Machine-learning estimates, not calculations

I4mm BaSrTi2O6(110) [perovskite (100)] on P63/mmc MnTe(10-12)
functional: estimated r2SCAN+rVV10
W$_{sep}$: 0.91 J/m2